formula & symmetry & system & functional & remark & result \\
\hline
a-La0.5Si0.5O1.5N0.17/4H-SiC heterojunction & - & - & ML-r²SCAN with hybrid band edges & a learned potential made the glass; this method failed a lab check & CBO (insulator relative to the semiconductor) 1.6 eV \\
stannite-type Cu2HgSnTe4 & - & - & ML-vdW-DF-cx & - & ΔHf -0.1 eV per atom \\
As(01-12)/ML Bi2Se3 contact & - & - & ML-r²SCAN+rVV10 with HSE06 band edges & this method failed a lab check & barrier height ΦBn -0.7 eV \\
BaI2 (barium diiodide) & Fm-3m & (111) surface plane & ML-r²SCAN+rVV10 & - & VBM depth below vacuum 6.5 eV \\
F-43m AlSb(110) on P213 RuGe(110) & - & - & ML-r²SCAN+rVV10 & this method failed a lab check & work of separation W_sep 2.0 J m⁻² \\
junction between AgSbO3 and Sr0.5Ca0.5Zr0.5Hf0.5O3, coherently strained to (001)-oriented PrScO3 & - & - & an ML model of a dielectric-dependent hybrid + spin-orbit coupling & this method failed a lab check & CBO (second layer relative to the first layer) 3.9 eV \\
Ir3AuSb8 & R-3 & (01-12) surface & ML-RPBE & - & oxygen adsorption energy calculated with the RPBE functional 1.2 eV \\
junction between CaTiO3 and KNb0.25Ta0.75O3, coherently strained to (001)-oriented LaGaO3 & - & - & an ML model of a dielectric-dependent hybrid + spin-orbit coupling & this method failed a lab check & VBO (first layer relative to the second layer) 0.2 eV \\